formula	space group	method	hyperbolic bandwidth [eV]
Al2 Au1 Mn2	P4/mbm, #127	ML-DFT-r2SCAN	0.000
Ca1 Ge2 Pt3	C2/m, #12	ML-DFT-r2SCAN	0.000
HfO4Nb5	P4/mmm	ML-DFT-r2SCAN	0.002
As3 Ba8 Ga3 Pd9 Pt1	P63/mmc, #194	ML-DFT-r2SCAN	0.000
Al2 Pt1 Te6	C2/m, #12	ML-r2SCAN+rVV10	0.001
Ba2 Bi3 In4 Rh1	P-4m2, #115	ML-DFT-r2SCAN	0.001
SrCo2CrZn4	R-3m	ML-DFT-r2SCAN	0.000
VIr5	Cmmm	ML-DFT-r2SCAN	0.000
Ge6 Nd6 O2 S1 Sr6	Cmm2, #35	ML-DFT-r2SCAN	0.000
Ba1 Sc1 Sn3	P42/mmc, #131	ML-DFT-r2SCAN	0.000
Al1 Ca1 Sn5	P-3m1, #164	ML-DFT-r2SCAN	0.001
Ba1 Ge4 La4 Sr4	Ama2, #40	ML-DFT-r2SCAN	0.000
HfZr2IrAu2In3	Amm2	ML-DFT-r2SCAN	0.000
Cr1 Ni3 Pt2	P4/mmm, #123	ML-DFT-r2SCAN	0.000
Ir5 Mn8 Rh8 Ru5	P4/mbm, #127	ML-DFT-r2SCAN	0.000
Cu1 Y5 Zn4	P4/mmm, #123	ML-DFT-r2SCAN	0.000
Hf1 Si1 Y1	P4/nmm, #129	ML-DFT-r2SCAN	0.000
Ti2As2TeSe	Imm2	ML-DFT-r2SCAN	0.000
Ca1 Hf3 P1 Zn9 Zr3	P4/nmm, #129	ML-DFT-r2SCAN	0.000
Ni1 Pd3 S3 Se1	C2/m, #12	ML-DFT-r2SCAN	0.000
Co3 Si1 Zr2	P63/mmc, #194	ML-DFT-r2SCAN	0.000
C1 S3 Se4 Y8	R-3m, #166	ML-r2SCAN+rVV10	0.002
Au1 Cu3 Ni1 Rh1 Zn3	P-6, #174	ML-DFT-r2SCAN	0.000
Ge1 Zn1 Zr1	Cmcm, #63	ML-DFT-r2SCAN	0.000